Machine-learning estimates, not calculations

HfSiO4 (I41/amd), Mg_Si-H_i pair
functional: ML-predicted HSE06
defect-pair binding energy for Mg_Si(0) + H_i(+1) → Mg_Si–H_i(+1): 1.03 eV